Estimates, from a fitted model

For each compound: ML-estimated room-temperature thermal conductivity [W/(m K)]; ML-estimated modulus of compression [GPa]
CoGa2 | 34.8, 128
BiMgPd | 43.4, 79
CuMnSe2 | 6.8, 54
LaEuCd2Ag | 15.9, 40.0
Mo2NaS4 | 4.02, 71
Zn9Ge3As10 | 2.78, 66
Be0.15Cd0.85Te | 1.65, 44.0
Fe0.99Te0.78Se0.22 | 2.70, 34.6